{"compound": "YTiC2", "space_group": "#62", "system": "(101)-oriented surface", "method": "ML-RPBE", "RPBE adsorption energy of H [eV]": -1.1}
{"compound": "TiB2", "space_group": "#191", "system": "(10-11)-oriented surface", "method": "ML-r2SCAN meta-GGA", "E_ads of CO (r2SCAN) [eV]": -1.8}
{"compound": "CrIrPtWO12", "space_group": "#129", "system": "(001)-oriented surface", "method": "an ML model of the study of adsorption in HSE06 (starting from r2SCAN's structures)", "ΔE_O* (HSE06) [eV]": 3.7}
{"compound": "Sr3GaN3", "space_group": "P63/m", "system": "(0001) surface", "method": "an ML model of the study of adsorption in HSE06+D4 (starting from r2SCAN+rVV10's structures)", "HSE06-D4 Ead of S [eV]": -1.1}